* BaTiO3 (space group R3m), interstitial O: ML-HSE06 (remark: further charges may be stable) transition level ε(+1/0) measured from the VBM 0.9 eV
* CuZnYSe3 (space group Cm), yttrium-site zirconium (Zr_Y): ML-HSE06 (remark: further charges may be stable) transition level ε(+1/0) measured from the VBM 1.2 eV